formula & space group & method & onset of direct absorption at 1 per μm [eV] \\
\hline
C20H15N2OP & P-1 & ML-r²SCAN+rVV10 shifted to the HSE06 gap & 3.87 \\
RbTcH2Cl8 & P-1 & ML-r²SCAN+rVV10 shifted to the HSE06 gap & 1.23 \\
Cd3O4 & I41/a & ML-r²SCAN+U shifted to the HSE06 gap & 1.88 \\
Sr2Ag2HfSe5 & C2/m & ML-r²SCAN+rVV10 shifted to the HSE06 gap & 1.47 \\
LaAgF4 & P3 & ML-r²SCAN shifted to the HSE06 gap & 5.61 \\
Rb2AgSbS4 & P3m1 & ML-r²SCAN+rVV10 shifted to the HSE06 gap & 2.35 \\
CaCu2(VO4)2 & P21/c & ML-r²SCAN shifted to the HSE06 gap & 3.70 \\
NaAcTh2P4 & Cmcm & ML-r²SCAN shifted to the HSE06 gap & 1.19 \\
NaTlAl2Br8 & R-3 & ML-r²SCAN+rVV10 shifted to the HSE06 gap & 5.46 \\
Cs3KOs2O8 & P-3m1 & ML-r²SCAN shifted to the HSE06 gap & 2.50 \\
Sr2Te3H12C7SN2 & P21 & ML-r²SCAN+rVV10 shifted to the HSE06 gap & 2.49 \\
SrZrF6 & P-31c & ML-r²SCAN shifted to the HSE06 gap & 9.25 \\
RbLaI4 & C2/c & ML-r²SCAN+rVV10 shifted to the HSE06 gap & 3.98 \\
YInO3 & Pna21 & ML-r²SCAN shifted to the HSE06 gap & 4.30 \\
Pt3MnTa2O9 & P-3m1 & ML-r²SCAN+U shifted to the HSE06 gap & 2.13 \\
SrLaCoZnO6 & Cm & ML-r²SCAN+U shifted to the HSE06 gap & 1.51 \\